Surrogate-model predictions for materials that may not exist (not first-principles results).

Formula  Theory  Remark  Result
rhombohedral Sr3V2O8(0001) deposited on cubic InP(110)  ML-r²SCAN+rVV10 with HSE06 band edges  -  valence band lineup (Sr3V2O8 measured from InP) -2.4 eV
P42/nmc ZrO2(001) on Cmc21 Al4CO4(110)  ML-r²SCAN+rVV10 with HSE06 band edges  -  valence band lineup (ZrO2 measured from Al4CO4) -1.8 eV
monoclinic Ga4GeO8(20-1) deposited on cubic Si(111)  ML-r²SCAN+rVV10 with HSE06 band edges  -  valence band lineup (Ga4GeO8 measured from Si) -3.3 eV
rhombohedral Cr2O3(01-12) deposited on cubic MgAl2O4(100)  ML-r²SCAN+rVV10 with HSE06 band edges  -  valence band lineup (Cr2O3 measured from MgAl2O4) 1.5 eV
hexagonal CdSe(10-10) deposited on rhombohedral B(10-11)  ML-r²SCAN+rVV10 with HSE06 band edges  -  valence band lineup (CdSe measured from B) -1.2 eV
orthorhombic InOF(101) deposited on GaSe(0001) (P-6m2), fit 2  ML-r²SCAN+rVV10 with HSE06 band edges  -  valence band lineup (InOF measured from GaSe) -2.4 eV
Fm-3m Rb2S(110) on Fd-3m C(100), fit 3  ML-r²SCAN+rVV10 with HSE06 band edges  -  valence band lineup (Rb2S measured from C) -0.2 eV
cubic CrN(100) deposited on hexagonal ZnS(10-10) [4H polytype]  ML-r²SCAN+rVV10 with HSE06 band edges  -  valence band lineup (CrN measured from ZnS) 1.0 eV
cubic Na2S(111) deposited on cubic CaS(100)  ML-r²SCAN+rVV10 with HSE06 band edges  -  valence band lineup (Na2S measured from CaS) -0.1 eV
P21/c Ba2TiO4(010) on 4H SiC(10-10)  ML-r²SCAN+rVV10 with HSE06 band edges  -  valence band lineup (Ba2TiO4 measured from SiC) -1.8 eV
orthorhombic BaBr2(100) deposited on tetragonal RbN3(001)  ML-r²SCAN+rVV10 with HSE06 band edges  -  valence band lineup (BaBr2 measured from RbN3) -0.5 eV
rhombohedral AlF3(10-14) deposited on tetragonal AgGaS2(101)  ML-r²SCAN+rVV10 with HSE06 band edges  -  valence band lineup (AlF3 measured from AgGaS2) -6.1 eV
tetragonal Ca4P2O(001) deposited on SiO2(101) (P41212)  ML-r²SCAN+rVV10 with HSE06 band edges  -  valence band lineup (Ca4P2O measured from SiO2) 4.3 eV
cubic GaP(100) deposited on 6H SiC(10-10)  ML-r²SCAN+rVV10 with HSE06 band edges  -  valence band lineup (GaP measured from SiC) 0.7 eV
hexagonal InN(10-10) deposited on tetragonal CuGaSe2(101), fit 2  ML-r²SCAN+rVV10 with HSE06 band edges  -  valence band lineup (InN measured from CuGaSe2) -0.6 eV
trigonal Li2ZrF6(10-10) deposited on 4H SiC(11-20)  ML-r²SCAN+rVV10 with HSE06 band edges  -  valence band lineup (Li2ZrF6 measured from SiC) -6.1 eV
P-3m1 BaMg2Bi2(10-11) on Fm-3m CaS(100)  ML-r²SCAN+rVV10 with HSE06 band edges  -  valence band lineup (BaMg2Bi2 measured from CaS) 2.6 eV
GaSe(0001) (P-6m2) deposited on orthorhombic SrY2O4(001)  ML-r²SCAN+rVV10 with HSE06 band edges  -  valence band lineup (GaSe measured from SrY2O4) 1.0 eV
cubic Lu2O3(100) deposited on cubic Gd2Sn2O7(110)  ML-r²SCAN+rVV10 with HSE06 band edges  4f levels left out  valence band lineup (Lu2O3 measured from Gd2Sn2O7) 0.4 eV
cubic ZnGa2O4(100) deposited on rhombohedral CuCrO2(01-12)  ML-r²SCAN+rVV10 with HSE06 band edges  -  valence band lineup (ZnGa2O4 measured from CuCrO2) -2.7 eV
Fm-3m CaS(100) on Pnma SrSnO3(001), fit 2  ML-r²SCAN+rVV10 with HSE06 band edges  -  valence band lineup (CaS measured from SrSnO3) 1.8 eV
tetragonal ZnSnP2(100) deposited on cubic CdTe(100), fit 3  ML-r²SCAN+rVV10 with HSE06 band edges  -  valence band lineup (ZnSnP2 measured from CdTe) 0.0 eV
rhombohedral B(10-11) deposited on cubic SrCl2(111)  ML-r²SCAN+rVV10 with HSE06 band edges  -  valence band lineup (B measured from SrCl2) 3.8 eV
TiO2(100) (P42/mnm) deposited on cubic ScF3(100)  ML-r²SCAN+rVV10 with HSE06 band edges  -  valence band lineup (TiO2 measured from ScF3) 3.0 eV